ML estimates for real and hypothetical materials (not simulated directly):

amorphous Si0.6Sr0.4O0.97N0.42 on AlGaAs2 by ML-r²SCAN with hybrid band edges (remark: a learned potential made the glass; this method failed a lab check) -> electron barrier height 1.63 eV
a-Zr$_{0.7}$Nb$_{0.3}$O$_{2.15}$/Si by ML-r²SCAN with hybrid band edges (remark: a learned potential made the glass; this method failed a lab check) -> electron barrier height 0.57 eV
a-Ta$_{0.6}$Ba$_{0.4}$O$_{1.9}$/InGaAs$_{2}$ by ML-r²SCAN with hybrid band edges (remark: a learned potential made the glass; this method failed a lab check) -> electron barrier height 2.71 eV
a-Ti$_{0.8}$Er$_{0.2}$O$_{1.63}$N$_{0.18}$/GaN by ML-r²SCAN with hybrid band edges (remark: a learned potential made the glass; this method failed a lab check; 4f levels left out) -> electron barrier height 0.53 eV
amorphous Al0.7Zr0.3O1N0.43 on 4H-SiC by ML-r²SCAN with hybrid band edges (remark: a learned potential made the glass; this method failed a lab check) -> electron barrier height 0.40 eV
a-InLaO$_{3}$/Ga$_{2}$AsP by ML-r²SCAN with hybrid band edges (remark: a learned potential made the glass; this method failed a lab check) -> electron barrier height -0.19 eV
amorphous Zr0.7Ta0.3O2.15 on InAs by ML-r²SCAN with hybrid band edges (remark: a learned potential made the glass; this method failed a lab check) -> electron barrier height 2.79 eV
a-Hf$_{0.9}$Al$_{0.1}$O$_{1.95}$/Si by ML-r²SCAN with hybrid band edges (remark: a learned potential made the glass; this method failed a lab check) -> electron barrier height 1.55 eV
amorphous Zr0.8Ge0.2O1.54Hf0.17 on GaN by ML-r²SCAN with hybrid band edges (remark: a learned potential made the glass; this method failed a lab check) -> electron barrier height 1.22 eV
amorphous Hf0.7Ti0.3O2 on In2AsP by ML-r²SCAN with hybrid band edges (remark: a learned potential made the glass; this method failed a lab check) -> electron barrier height 2.33 eV
a-Hf$_{0.6}$B$_{0.4}$O$_{1.8}$/GaN by ML-r²SCAN with hybrid band edges (remark: a learned potential made the glass; this method failed a lab check) -> electron barrier height 2.59 eV
amorphous Zr0.5Ti0.5O1.71N0.19 on Si by ML-r²SCAN with hybrid band edges (remark: a learned potential made the glass; this method failed a lab check) -> electron barrier height 0.27 eV
a-Ti$_{0.9}$Ba$_{0.1}$O$_{1.9}$/single-layer MoTe$_{2}$ by ML-r²SCAN with hybrid band edges (remark: a learned potential made the glass; this method failed a lab check) -> electron barrier height 0.26 eV
a-Nb$_{0.9}$Pr$_{0.1}$O$_{2.4}$/Si by ML-r²SCAN with hybrid band edges (remark: a learned potential made the glass; this method failed a lab check; 4f levels left out) -> electron barrier height 0.29 eV
amorphous Sm0.6Zr0.4O1.7 on GaN by ML-r²SCAN with hybrid band edges (remark: a learned potential made the glass; this method failed a lab check; 4f levels left out) -> electron barrier height 1.46 eV
a-Pr$_{0.5}$Si$_{0.5}$O$_{1.07}$N$_{0.46}$/4H-SiC by ML-r²SCAN with hybrid band edges (remark: a learned potential made the glass; this method failed a lab check; 4f levels left out) -> electron barrier height 1.13 eV
a-Ge$_{0.9}$Hf$_{0.1}$O$_{2}$/4H-SiC by ML-r²SCAN with hybrid band edges (remark: a learned potential made the glass; this method failed a lab check) -> electron barrier height 0.16 eV
a-HfTiO$_{4}$/single-layer WSe$_{2}$ by ML-r²SCAN with hybrid band edges (remark: a learned potential made the glass; this method failed a lab check) -> electron barrier height 0.34 eV
amorphous Zr0.8Si0.2O2 on SiGe3 by ML-r²SCAN with hybrid band edges (remark: a learned potential made the glass; this method failed a lab check) -> electron barrier height 2.06 eV
a-Al$_{0.6}$Si$_{0.4}$O$_{1.7}$/Si$_{3}$Ge by ML-r²SCAN with hybrid band edges (remark: a learned potential made the glass; this method failed a lab check) -> electron barrier height 2.43 eV
a-Pr$_{0.8}$Ti$_{0.2}$O$_{1.6}$/4H-SiC by ML-r²SCAN with hybrid band edges (remark: a learned potential made the glass; this method failed a lab check; 4f levels left out) -> electron barrier height 0.13 eV
a-La$_{0.6}$Zr$_{0.4}$O$_{1.7}$/GaN by ML-r²SCAN with hybrid band edges (remark: a learned potential made the glass; this method failed a lab check) -> electron barrier height 1.72 eV
a-Al$_{0.7}$La$_{0.3}$O$_{0.91}$N$_{0.39}$/4H-SiC by ML-r²SCAN with hybrid band edges (remark: a learned potential made the glass; this method failed a lab check) -> electron barrier height 0.56 eV
a-La$_{2}$Si$_{2}$O$_{7}$/Ge$_{7}$Sn by ML-r²SCAN with hybrid band edges (remark: a learned potential made the glass; this method failed a lab check) -> electron barrier height 3.85 eV